Bi3LaTe6 (space group R-3), at 300 K
functional: ML-r²SCAN+rVV10
median relaxation time τ of the heat carriers: 20.4 ps

AgZn2Si2 (space group I4/mmm)
functional: ML-r2SCAN meta-GGA
interband ε_2 averaged over 800–2500 nm: 28.8

Pd4GeSn3 (space group Pm)
functional: ML-r2SCAN meta-GGA
imaginary part of the dielectric function at 633 nm: 24.7

NiAl(110) on BaWO4(101) (scheelite structure)
functional: ML-r²SCAN+rVV10
remark: this method failed a lab check
contact angle: 136 degrees

BaCuAu6 (space group P4/mmm)
functional: ML-r2SCAN meta-GGA
minimum plasma frequency: 4.15 eV

CeScNi4 (space group P63/mmc)
functional: ML-r2SCAN meta-GGA
plasmonic quality factor −ε_1/ε_2 at 633 nm: 0.09

Sr2ZrSnO6 (space group Cc)
functional: ML-r²SCAN shifted to the HSE06 gap
ideal PCE at 0.5 μm absorber thickness (direct transitions only): 0.0 %

MgZn2Ga2Co4Ag2 (space group P422)
functional: ML-r2SCAN meta-GGA
reflectance (λ = 633 nm): 56.5 %

Y6Al3Co4Ru2 (space group P-6m2)
functional: ML-r2SCAN meta-GGA
visible transmittance T_vis at a film thickness of 10 nm: 21.5 %

Na3BN2 (space group P42/mnm)
functional: ML-r2SCAN meta-GGA
absolute infrared intensity of the most intense band: 1516 km/mol

Sc3Zn2PtIn2Al (space group Amm2)
functional: ML-r2SCAN meta-GGA
largest principal plasma frequency: 3.99 eV

tetragonal double perovskite Sr2GaSbO6, substitutional carbon on the oxygen site
functional: ML-DD-RSH-CAM
remark: further charges may be stable
(+1/0) donor level below the conduction band: 1.17 eV

HgCd2S3 (space group Imm2), substitutional erbium on the mercury site
functional: ML-r²SCAN+rVV10 with HSE06 band edges
remark: further charges may be stable; 4f levels left out
(+1/0) donor level below the conduction band: 0.01 eV

Pm-3m ScF3(100) on P21/c La2Si2O7(011)
functional: ML-r²SCAN+rVV10
minimum atom–atom distance between film and substrate: 2.00 angstrom

TaPd6Sb5 (space group Cmmm)
functional: ML-r2SCAN meta-GGA
unscreened free-electron (Drude) plasma energy: 4.22 eV

Ba2In6Ge3 (space group P-62m)
functional: ML-r2SCAN meta-GGA
optical dielectric constant (real part, 633 nm): -2.8